Surrogate-model predictions

Ru(i) in charge state +3 in HfO2 in P21/c (monoclinic) was studied in surrogate r2SCAN, where its rate-limiting migration barrier equals 3.3 eV.
Li on Si's site next to P on Si's site in 4H-SiC was studied in surrogate HSE06 (remark: shallow levels aren't counted), where its transition level for +1/0 relative to the VBM equals 0.24 eV.